Estimates only: a machine-learned model predicted what each named method would give, and no value below is a calculation or measurement. Some random noise has been added.

The binding energy (positive if they attract) (between neutral defects) obtained with ML-HSE06 for the Ru$_\text{i}$–Pd$_\text{i}$ pair in cubic boron monoarsenide is about 1.15 eV.
The value we adopt for the ML-HSE06 Eb for neutral defects (energy cost of separating the pair) of Bi on B's site next to Cu on B's site in h-BN (P63/mmc) is 4.3 eV.
The ML-r2SCAN relaxed work of separation (cost per unit area of detaching the film, with the impurity on the more favourable face) for the NiAl (110)/Ta-terminated Ta2B (001) (CuAl2 type) interface with 1.2e15 atoms/cm² of F (remark: not checked against measurements) is about 0.1 J/m².
The value we adopt for the ML-r2SCAN minimum segregation energy (interface minus semiconductor interior, at the most favourable site) of the Nb3Sn (relaxed from COD 1523423)/Si (110) heterointerface hosting the Cu_i defect (remark: an idealized interface) is -1.8 eV.
Using ML-HSE06, we find that the binding energy (neutral defects, positive if bound) for the zinc-titanium pair (Zn_i–Ti_i) in silicon-I is about 1.2 eV.
In ML-r2SCAN, the best-site segregation energy associated with a single B atom replacing Si at an interface site in the Ni (fcc)/SiGe (110) stack (remark: an idealized interface) is -0.8 eV.
ML-r2SCAN puts the interface segregation energy for one Ga atom in place of a host Si atom in the interfacial region of Sc/SiGe (110) (remark: an idealized interface) at -0.7 eV.
Going by ML-HSE06, the E_bind (neutral pair from neutral constituents, isolated defects minus complex) for the (Agᵢ–Vac_O) defect complex in corundum (aluminum(III) oxide) should be 5.01 eV.
Evaluating the relaxed separation work for the interface between Ru (0001) and PbO (001) (litharge type) containing C at 10.5 atoms per nm² (remark: not checked against measurements) with ML-r2SCAN gives 0.02 J/m².
ML-r2SCAN solute segregation energy (energy with the dopant at its preferred interface site less that with it in the semiconductor) for a single F interstitial placed at the La-on-Si (110) interface (remark: an idealized interface): -3.3 eV.
Note that the ML-HSE06 binding energy E_b (neutral defects, positive if bound) for the zinc-niobium pair (Zn_i–Nb_Ga) in zinc blende AsGa (F-43m, cubic) is about 1.0 eV.
We report the ML-r2SCAN minimum segregation energy (interface minus semiconductor interior, at the most favourable site) for an interstitial Na atom at the interface of Sc0.9Hf0.1O1.55 on Si (100) (remark: an idealized interface; a learned potential made the glass) as -2.66 eV.
What does ML-r2SCAN+rVV10 give for the work of separation (relaxed, with the impurity staying on whichever surface gives the lower energy) of the Au (111)/Ta-terminated Ta2N (0001) (ε-Fe2N type) stack with F at 7.3 atoms per nm² between the layers (remark: this method has passed no lab check, and failed one on pairs that react)? 1.40 J/m².
For the aluminum-tin pair (Al_i–Sn_Si) in silicon-I, we find the ML-HSE06 complex binding energy (neutral defects, > 0 is attractive) to be 0.42 eV.
Evaluating the work of separation after relaxation for the Pb (111)/B-terminated ZrB2 (0001) (aluminium diboride type) stack with 12.8 atoms/nm² of B between the layers (remark: this method has passed no lab check, and failed one on pairs that react) with ML-r2SCAN+rVV10 gives 1.32 J/m².
